ML estimates for possibly hypothetical materials (not calculations).

[ML-r2SCAN, quasi-harmonic to first order] NbNiRu (space group Pnma, #62): mean linear thermal expansion coefficient at 300 K from r2SCAN = 8.0 ppm/K
[ML-DD-RSH-CAM] Cs3IO5 (space group Cmcm, #63), N_O defect (remark: further charges may be stable): (0/-1) acceptor level above the valence band = 4.87 eV
[ML-DFT-r2SCAN] La3AgSnS7 (space group P6_3, #173): low-frequency dielectric constant = 16.6
[ML-DFT-r2SCAN] ScHfCu2As3 (space group P21/m), (001) surface: work function = 4.80 eV
[ML-r2SCAN with HSE06 band edges] TiAuIn (space group F-43m, #216), Zn_In defect, under the most favorable growth conditions for the defect (remark: further charges may be stable): energy of defect formation with the Fermi level at the gap centre = 0.58 eV
[ML-r2SCAN+rVV10] P63mc BeO(10-10) on P42/mnm SnO2(100) (remark: this method failed a lab check): work of separation per unit area = 1.04 J/m²
[ML-HSE06 with spin–orbit coupling] Hg0.125Cd0.875S0.5625Te0.4375/Hg0.0625Mg0.9375Se interface, strained to InAs (110) (remark: this method failed a lab check): band offset VBM(Hg0.125Cd0.875S0.5625Te0.4375) − VBM(Hg0.0625Mg0.9375Se) = 0.98 eV
[ML-DFT-HSE06] CsNa2AsO4 (space group I-42m, #121), neutral V_O defect, O-rich chemical potentials: energy of formation = 3.03 eV
[ML-r2SCAN+D4] Zr6Al9Ag4Pt5 (space group Fm-3m, #225): enthalpy of formation = -0.81 eV/atom
[ML-HSE06 with spin–orbit coupling] Al0.25Ga0.75Sb/CdS0.5Se0.5 interface, strained to GaSb (001) (remark: this method failed a lab check): band offset VBM(Al0.25Ga0.75Sb) − VBM(CdS0.5Se0.5) = 1.52 eV
[ML-r2SCAN+rVV10 with HSE06 band edges] Ru(0001) contact to 1L-PbI2 (remark: this method failed a lab check): electron injection barrier = 0.02 eV
[ML-DFT-r2SCAN] ZrGe2 deposited on O-terminated diamond(110): interface energy = -2.77 J/m²
[ML-DFT-r2SCAN] Zn2AlAsO6 (space group C2/c, #15): average electron effective mass = 0.33 mₑ
[ML-DFT-r2SCAN] Sr2Co2Y2C (space group P21): bare plasma frequency ωpl = 1.40 eV
[ML-r2SCAN+rVV10 with HSE06 band edges] hexagonal CdSe(10-10) grown on tetragonal BaS3(001), coincidence cell 2: band offset VBM(CdSe) − VBM(BaS3) = 0.45 eV
[ML-DFT-PBEsol] Heusler ErCu2In: B0 = 103 GPa
[ML-r2SCAN+rVV10] KNaGdPoI3 (space group P3m1, #156): effective mass of holes = 1.17 mₑ
[ML-r2SCAN+rVV10] amorphous Zr0.65Hf0.26Ti0.09O2 (remark: a learned potential made the glass): energy of formation from the elements = -3.66 eV/atom
[ML-DFT-r2SCAN] BaNi on amorphous HfO2 (remark: a learned potential made the glass; this method failed a lab check): metal gate effective work function = 3.30 eV
[ML-r2SCAN+rVV10 with HSE06 band edges] P63mc CdBr2(0001) [4H polytype] on I-42d CuInSe2(110): band offset VBM(CdBr2) − VBM(CuInSe2) = -2.44 eV
[ML-DFT-r2SCAN] VCo2Zn (space group P4/mmm, #123): B0 = 172 GPa
[ML-DFT-r2SCAN] Fe (space group Im-3m, #229), dilute Si impurity: E_sol relative to the pure solute element = -1.07 eV
[ML-DFT-PBEsol] Ca23PtSb8(BO3)8 (space group P-6m2, #187): shear modulus μ = 38.5 GPa
[ML-DFT-r2SCAN] Sc4InN2Bi (space group P-6m2, #187): enthalpy of formation = -1.30 eV/atom